ML-r2SCAN gives Na2Ti3O7 (space group P21/m) a predicted direct band gap deformation potential ∂Eg,dir/∂ln V of -1.28 eV.